Predictions of a model fitted to DFT for known or invented materials (not simulated directly).

We ran ML-HSE06 + spin-orbit coupling on an In0.625Al0.375As0.4375P0.5625/In0.6875Ga0.3125As0.375P0.625 heterostructure on a (001) AlP substrate (remark: this method failed a lab check) and found that its hole barrier from In0.625Al0.375As0.4375P0.5625 into In0.6875Ga0.3125As0.375P0.625 is -0.2 eV. When the interface between Co (0001) and WO3 (001) is calculated with ML-r2SCAN+rVV10 with HSE06 band edges, the Schottky barrier Φn is 0.2 eV. When Y6TeO12 (space group R-3) is calculated with ML-r2SCAN, the total (electronic + ionic) dielectric constant is 14. When BiO6TaZr (space group P-31c) is calculated with ML-r2SCAN, the E_form is -2.8 eV atom⁻¹. We ran ML-r2SCAN on BaLi2O7P2 (space group Cm) and found that its electron effective mass is 0.6 m0. We ran ML-HSEsol on AgCs2S4Ta (space group P1) (remark: without LO-TO splitting) and found that its top zone-centre optical mode is 445 cm-1. When the Fe3Pt (0001) surface (space group P-6m2) is calculated with ML-r2SCAN, the DFT-r2SCAN adsorption energy of atomic hydrogen is -0.7 eV. We ran ML-r2SCAN+rVV10 on (In2O3)0.53(Ga2O3)0.33(Bi2O3)0.14 glass (remark: a learned potential made the glass) and found that its modulus of elasticity in tension is 94 GPa.